ML-DFT-r2SCAN gives U2Sr3N6 in Imm2 (remark: without LO-TO splitting) a highest-frequency Γ mode without LO–TO splitting of 706 cm-1.